Approximate values from a learned model for materials that may not exist.

## a-(ZnO)0.691(HfO2)0.165(SnO2)0.113(In2O3)0.031
ML-DFT-r2SCAN results
remark: a learned potential made the glass
dielectric constant κ (static): 15.1